Approximate values from a learned model for real and hypothetical materials (not first-principles results):

formula	space group	case	theory	remark	result
YMg3Ag2	P63/mmc	-	ML-DFT-r2SCAN	-	predicted electronic band gap 0.0 eV
K4ScCu3Bi3Sb	R3m	-	ML-DFT-r2SCAN	-	formation enthalpy -0.4 eV per atom
amorphous Sb65Ta28Nb5Te2 oxide	-	-	ML-r2SCAN with HSE06's shift	a learned potential made the glass; this method failed a lab check	predicted Tauc gap 3.7 eV
interface between Sc(0001) and Mg2SiO4(100)	-	-	ML-r2SCAN+rVV10	this method failed a lab check	interface separation energy 1.5 J m-2
ZnSnTeO6	P-31c	-	ML-DFT-r2SCAN	-	hole effective mass 4 m₀
non-crystalline Si0.74Sc0.16Al0.06Mg0.04O1.278N0.382	-	-	an ML model of a learned potential	-	density ρ 2.7 g/cc
Sc8AsSe7	Fm-3m	one scandium and one arsenic atom with their lattice sites swapped, charge: 0	ML-DFT-r2SCAN	-	site-exchange energy for two neighboring atoms 5.4 eV
CaZnO2	Pna21	N on O's site	ML-r2SCAN with HSE06 band edges	further charges may be stable	donor level (0/+1) above Ev 0.9 eV
Fe3Pd4	C2/m	neutral missing Fe atom (V_Fe), Fe-rich growth conditions	ML-DFT-r2SCAN	-	defect formation enthalpy ΔHf 1.2 eV
GaAsO4 (gallium arsenate)	Pmma	Mn substitutional on As (Mn_As), in the growth limit that most favours this defect	ML-r2SCAN with HSE06 band edges	further charges may be stable	midgap formation energy 1.8 eV
C2/m CoGe(001) on R-3c LaAlO3(01-12)	-	-	ML-r2SCAN+rVV10 with HSE06 band edges	this method failed a lab check	n-type SBH 2.4 eV
NbO3Cl	C2/c	temperature: 300	ML-r2SCAN+rVV10	-	directionally averaged lattice thermal conductivity κl at room temperature for a monoisotopic composition (Peierls–Boltzmann equation, r2SCAN) 4 W/(m·K)
HfCu4AuO6	P1	-	ML-r2SCAN+U	-	shear modulus G 29 GPa
NbTa electrode on a-HfO2	-	-	ML-DFT-r2SCAN	a learned potential made the glass; this method failed a lab check	effective metal work function 3.7 eV
Li18H15FSe2O2	P-1	-	ML-r2SCAN+rVV10	-	hole effective mass 3 m₀
orthorhombic SrBi2Ta2O9(100)/monoclinic MnPS3(001) heterojunction	-	-	ML-r2SCAN+rVV10 with HSE06 band edges	-	valence band lineup (SrBi2Ta2O9 measured from MnPS3) -1.5 eV
Ba7Zr4O	C2/m	-	ML-DFT-r2SCAN	-	formation enthalpy -0.3 eV per atom
TaRe2C2	P63/mmc	(0001) surface	ML-DFT-r2SCAN	-	workfunction 4.7 eV
RaZn3S4	I-42m	Ni substitutional on Ra (Ni_Ra), in the growth limit that most favours this defect	ML-r2SCAN with HSE06 band edges	further charges may be stable	midgap formation energy 1.2 eV
La2Sc4TiO11	P-1	-	ML-DFT-r2SCAN	-	hole effective mass 4 m₀
BaAlSiO4Cl	P21/c	-	ML-DFT-HSE06	-	predicted electronic band gap 6.5 eV
Ti22Ga2SbTe2S36	P4/nmm	neutral missing Ga atom (V_Ga), Ga-rich growth conditions	ML-DFT-r2SCAN	-	defect formation enthalpy ΔHf 0.9 eV
Ti2Mn3Ge10O30	Pnnm	-	ML-r2SCAN+U	-	predicted electronic band gap 1.8 eV
Cr2Pd9Pt	P4/mmm	-	ML-DFT-r2SCAN	-	plasma frequency ωp 3.9 eV
Ca2N/monolayer Bi2Se3	-	-	ML-r2SCAN+rVV10	-	rigid work of separation 2.8 J m-2
SrIn2Sn3	C2/c	(10-1) surface	ML-DFT-r2SCAN	-	workfunction 3.7 eV
interface between Al3Sc(111) and Ti2N(110)	-	-	ML-r2SCAN+rVV10	this method failed a lab check	interface separation energy 2.8 J m-2
non-crystalline Al37Si21Se42	-	-	ML-r2SCAN+rVV10	a learned potential made the glass	ΔE_form -0.6 eV per atom
non-crystalline (SrO)0.51(SiO2)0.37(MgO)0.12	-	-	ML-DFT-r2SCAN	a learned potential made the glass	predicted electronic gap counting tail states 4.1 eV
HgCdOS	R3m	(11-20) surface	ML-r2SCAN+rVV10	-	VBM depth below vacuum 5.9 eV
RaTi10O20	P-1	-	ML-r2SCAN+U	-	hole effective mass 21 m₀
W (tungsten)	-	(110) surface	ML-RPBE	-	DFT-RPBE adsorption energy E_ads of H -0.6 eV